Estimates for ideal, clean interfaces

Task: estimate the ML-predicted r2SCAN+rVV10 result for a PbF$_{2}$(110) [Fm-3m]/Mg$_{2}$GeO$_{4}$(110) [Fd-3m] stack.
Answer: work of interfacial separation 1.26 J m⁻²

Task: estimate the ML-predicted r2SCAN+rVV10 result for a CoSi(110) [P2$_{1}$3]/Ba$_{5}$Sb$_{4}$(201) [Cmce] stack (remark: this method failed a lab check: work of separation).
Answer: work of interfacial separation 1.55 J m⁻²

Task: estimate the ML-predicted r2SCAN+rVV10 result for Al(111) on ZnO(11−20) (wurtzite structure) (remark: this method failed a lab check: a work of adhesion's change between two substrates).
Answer: work of separation (WoS) 1.65 J m⁻²

Task: estimate the ML-predicted r2SCAN+rVV10 result for P-6m2 MoC(11-20) on Pm-3m CoAl(110).
Answer: work of interfacial separation 3.8 J m⁻²

Q: What does ML-predicted r2SCAN+rVV10 give for a Zr$_{3}$Al$_{3}$C$_{5}$(0001) [P6$_{3}$/mmc]/In(001) [I4/mmm] stack?
A: The work of interfacial separation is 1.79 J m⁻².

Task: estimate the ML-predicted r2SCAN+rVV10 result for I4/mmm In(110) on I4/mmm WSi2(101).
Answer: work of interfacial separation 1.59 J m⁻²

Q: What does ML-predicted r2SCAN+rVV10 give for an AgBr(111) [Fm-3m]/RbDyO$_{2}$(0001) [R-3m] stack?
A: The work of interfacial separation is 0.53 J m⁻².

Q: What does ML-predicted r2SCAN+rVV10 give for a TaN(100) [Fm-3m]/Ni$_{3}$Sn$_{4}$(001) [C2/m] stack?
A: The work of interfacial separation is 2.4 J m⁻².

Task: estimate the ML-predicted r2SCAN+rVV10 result for C2/c Nb2O5(100) on P63/mmc SrIn2P2(0001).
Answer: work of interfacial separation 1.04 J m⁻²

Task: estimate the ML-predicted r2SCAN+rVV10 result for an AuZn(110) [Pm-3m]/YCo$_{5}$(11-21) [P6/mmm] stack.
Answer: work of interfacial separation 3.07 J m⁻²

Q: What does ML-predicted r2SCAN+rVV10 give for a CaZrO$_{3}$(100) [Pnma]/Bi$_{2}$GeO$_{5}$(100) [Cmc2$_{1}$] stack?
A: The work of interfacial separation is 2 J m⁻².

Q: What does ML-predicted r2SCAN+rVV10 give for a CdBr$_{2}$(0001) [P6$_{3}$mc] [4H polytype]/Sr$_{4}$As$_{2}$O(001) [I4/mmm] stack?
A: The work of interfacial separation is 0.36 J m⁻².